(110)-oriented Li2HgSI2 surface (No. 36), from the bulk band edges
functional: ML-r2SCAN+rVV10
ionization energy: 6.5 eV

(111)-oriented Ni31FeO32 surface (No. 221), from the bulk band edges
functional: ML-r2SCAN+U
ionization energy: 4.9 eV

(11-20)-oriented NaSi3As3 surface (No. 176), from the bulk band edges
functional: ML-HSE
ionization energy: 5.0 eV

AlIn2Te4 (P4/nnc), (211) surface, from the bulk band edges
functional: ML-HSE
ionization energy: 5.6 eV

(111)-oriented Ba2SrCaTe4 surface (No. 10), from the bulk band edges
functional: ML-HSE
ionization energy: 4.8 eV

KCuZnTe2 (Pnma), (103) surface, from the bulk band edges
functional: ML-r2SCAN+rVV10
ionization energy: 4.0 eV

tin(IV) sulfide (SnS2) (No. 72), (021) slab, from the bulk band edges
functional: ML-HSE
ionization energy: 7.2 eV

aluminium sulphide (Al2S3) (No. 141), (001) slab, from the bulk band edges
functional: ML-r²SCAN
ionization energy: 6.1 eV

(2-1-13)-oriented Na8PtO6 surface (No. 148), from the bulk band edges
functional: ML-HSE
ionization energy: 3.7 eV

(10-10)-oriented SrNdPO surface (No. 186), from the bulk band edges
functional: ML-HSE
remark: 4f levels left out
ionization energy: 3.9 eV

(102)-oriented C2H7N5O4 surface (No. 14), from the bulk band edges
functional: ML-r²SCAN
ionization energy: 6.7 eV

silver hydrogen fluoride (AgHF2) (No. 127), (100) slab, from the bulk band edges
functional: ML-HSE
ionization energy: 8.0 eV

LuBO3 (C2/c), (11-1) surface, from the bulk band edges
functional: ML-HSE
ionization energy: 7.9 eV

(10-11)-oriented K2CaNb6Cl18 surface (No. 148), from the bulk band edges
functional: ML-r²SCAN
ionization energy: 5.2 eV

Sn2SiSe4 (Pnma), (001) surface, from the bulk band edges
functional: ML-r2SCAN+rVV10
ionization energy: 5.1 eV

(01-12)-oriented GaBiO3 surface (No. 148), from the bulk band edges
functional: ML-r²SCAN
ionization energy: 5.7 eV

Ni5ZnO6 (C2/m), (111) surface, from the bulk band edges
functional: ML-r²SCAN
ionization energy: 5.0 eV

(100)-oriented Mg2OTe surface (No. 59), from the bulk band edges
functional: ML-r²SCAN
ionization energy: 4.7 eV

(011)-oriented Bi2ScCrS6 surface (No. 14), from the bulk band edges
functional: ML-r²SCAN
ionization energy: 5.4 eV

(0001)-oriented Ca3Bi2Te6 surface (No. 166), from the bulk band edges
functional: ML-r2SCAN+rVV10
ionization energy: 5.4 eV

BaWO4 (I41/a), (112) surface, from the bulk band edges
functional: ML-r²SCAN
ionization energy: 7.5 eV

(131)-oriented Al3InCuRhSeS7 surface (No. 12), from the bulk band edges
functional: ML-r2SCAN+rVV10
ionization energy: 5.5 eV

BiCrO3 (Pnma), (112) surface, from the bulk band edges
functional: ML-r2SCAN+U
ionization energy: 5.3 eV

(001)-oriented LiZrF6 surface (No. 2), from the bulk band edges
functional: ML-r²SCAN
ionization energy: 9.9 eV

(10-2)-oriented Cd2P6O17 surface (No. 14), from the bulk band edges
functional: ML-r²SCAN
ionization energy: 8.9 eV

Au3N14 (P21/c), (21-3) surface, from the bulk band edges
functional: ML-HSE
ionization energy: 6.6 eV

(10-1)-oriented ZnWS4 surface (No. 13), from the bulk band edges
functional: ML-HSE
ionization energy: 6.3 eV

(10-1)-oriented Na2Sc8Cd2GaAg7S20 surface (No. 2), from the bulk band edges
functional: ML-r2SCAN+rVV10
ionization energy: 5.4 eV

Ca5SnSi2O8I4 (C2/c), (010) surface, from the bulk band edges
functional: ML-HSE
ionization energy: 6.1 eV

actinium tribromide (AcBr3) (No. 176), (11-20) slab, from the bulk band edges
functional: ML-HSE
ionization energy: 8.0 eV

(100)-oriented BaMo3O8 surface (No. 11), from the bulk band edges
functional: ML-r2SCAN+U
ionization energy: 4.8 eV

(11-3)-oriented C14H8Cu2N14 surface (No. 14), from the bulk band edges
functional: ML-HSE
ionization energy: 6.6 eV